At the ML-r2SCAN+rVV10 level, tetragonal AlCa4SbO (space group I4mm, #107) shows a predicted band-gap energy of 0.1 eV.
At the ML-r2SCAN level, triclinic HfCa4Si3N8 (space group P-1, #2) shows a predicted band-gap energy of 3.2 eV.
At the ML-r2SCAN level, Ir on an AlP(001) substrate shows an energy per unit interface area of 0.6 J/m2.
At the ML-r2SCAN+rVV10 level, AgMg(110) on MgF2(110) (rutile structure) (remark: this method failed a lab check) shows an interfacial work of separation of 0.7 J/m2.
At the ML model of a dielectric-dependent hybrid+SOC level, the PbTiO3/LaScO3 heterojunction grown on Ba0.5Pb0.5TiO3(001) (remark: this method failed a lab check) shows an electron barrier from PbTiO3 into LaScO3 of 2.8 eV.
According to ML-r2SCAN+rVV10 with HSE06 band edges, the cubic Sc3InN(100)/SiO2(101) (P43212) contact, coincidence cell 3 (remark: this method failed a lab check) has a Schottky barrier to the conduction band of 2.2 eV.
At the ML-r2SCAN+rVV10 level, the monoclinic Pb2Ag3Br7 (0 1 0) surface (space group Cm, #8) shows a surface formation energy of 0.3 J/m2.
According to ML-r2SCAN+rVV10, the interface between Al(111) and SrF2(111) (remark: this method failed a lab check) has an interfacial work of separation of 0.4 J/m2.
According to ML-r2SCAN, the orthorhombic CuMg2Ba (1 0 0) surface (space group Cmcm, #63) has an E_vac − EF of 2.9 eV.
According to ML-r2SCAN+U+rVV10, monoclinic MnPbKCl5 (space group C2/c, #15) has a hole effective mass of 2.3 m_0.
At the ML-r2SCAN+rVV10 level, a 3C-Ag(100)/cubic ZnSe(110) stack, coincidence cell 2 (remark: this method failed a lab check) shows an interfacial work of separation of 0.8 J/m2.
At the ML-r2SCAN+rVV10 level, amorphous 70Ga2O3·15In2O3·10La2O3·5Al2O3 (remark: a learned potential made the glass) shows a density ρ of 5.5 g/cm3.
At the ML-r2SCAN level, orthorhombic ZrIn16Pb7O40 (space group Fmm2, #42) shows an ε_inf of 5.1.
According to ML-r2SCAN, tetragonal Rh5TiSi (space group P4/mmm, #123) has a predicted band-gap energy of 0.0 eV.
At the ML-r2SCAN level, rhombohedral Al2FeAu4Y (space group R-3m, #166) shows an E_form of -0.5 eV atom⁻¹.
According to ML-r2SCAN+rVV10 on a learned potential's paths, Cd interstitial migration in rhombohedral GaCdSbS (space group R3m, #160) (ion charge: 2, path: the easiest) has a migration barrier of 0.3 eV.